# Predictions of a model fitted to DFT for materials that may not exist

Mn9Fe6Pt35Au10 (P1) by ML-r²SCAN => formation enthalpy -0.31 eV atom⁻¹